# Neural-network predictions for materials that may not exist (not calculations)

Task: estimate the ML-r²SCAN result for a (221)-oriented surface of platinum boride (PtB6) (Pm-3m, cubic).
Answer: electron work function 5.07 eV

Q: What does ML-r²SCAN give for copper dissolved at low concentration in Ni (Im-3m, cubic)?
A: The heat of solution ΔH_sol from the pure element is 0.21 eV.

Task: estimate the ML-r2SCANh result for ZnMoO3F2 (C2/m, monoclinic).
Answer: high-frequency relative permittivity 3.28

Q: What does ML-r²SCAN give for intermetallic ScBi2 (Cmmm, orthorhombic)?
A: The B0 is 58 GPa.

Task: estimate the ML-r2SCAN+rVV10 result for amorphous Ge0.6Zn0.24B0.16O1.68 (remark: a learned potential made the glass).
Answer: elastic modulus 57 GPa

Task: estimate the ML-r2SCAN with HSE06's shift result for amorphous Si0.63Ge0.24P0.13O2.06 (remark: a learned potential made the glass; this method failed a lab check).
Answer: predicted Tauc-plot optical bandgap 5.95 eV

Task: estimate the ML-r²SCAN result for a (10-10)-oriented surface of zirconium gallium antimonide (Zr5GaSb3) (P63/mcm, hexagonal).
Answer: r2SCAN-calculated adsorption energy E_ads for NH3 -1.25 eV

Task: estimate the ML-r²SCAN result for a neutral N vacancy in La2GaN3 (C2/m) (N-rich).
Answer: formation enthalpy 2.05 eV